Within ML-DFT (r2SCAN), ordered KTe0.5Se1.5 in P213 is found to have a sub-bandgap reflectance of 0.133.

Within ML-DFT (r2SCAN), ordered MgSn0.5Ge0.5N2 in Pmn21 is found to have a sub-bandgap reflectance of 0.149.

Within ML-DFT (r2SCAN), yttrium oxyfluoride (YOF) in R-3 is found to have a sub-bandgap reflectance of 0.077.

ordered Cd0.5Hg0.5Te0.25S0.75 in C2 was studied in ML-hybrid DFT (HSE06), where its sub-bandgap reflectance equals 0.211.